compound, theory, remark, gravimetric density [g cm⁻³]
melt-quenched amorphous Zr₁₄.₁La₁₃.₄Al₉.₇O₆₂.₈, ML-r2SCAN+rVV10, a learned potential made the glass, 5.32
melt-quenched amorphous Hf₂₅.₂W₄.₅B₂.₆O₆₇.₇, ML-r2SCAN+rVV10, a learned potential made the glass, 8.28